Surrogate-model predictions

ML-estimated r2SCAN+rVV10 predicts that IrSi(101) on fcc Co(110) has a work of separation of 3.9 J/m2.

ML-estimated r2SCAN+rVV10 predicts that CuAlTe2(110) on Cs2O(0001) has a work of separation of 0.3 J/m2.

ML-estimated r2SCAN+rVV10 predicts that the Mo(110)/W5Si3-type W5Si3(101) interface (remark: this method has passed no lab check, and failed one on pairs that react) has a work of separation of 4.8 J/m2.

ML-estimated r2SCAN+rVV10 predicts that the Pd(001)/C-terminated antiperovskite-type Ti3AlC(111) interface (remark: this method has passed no lab check, and failed one on pairs that react) has a work of separation of 4.5 J/m2.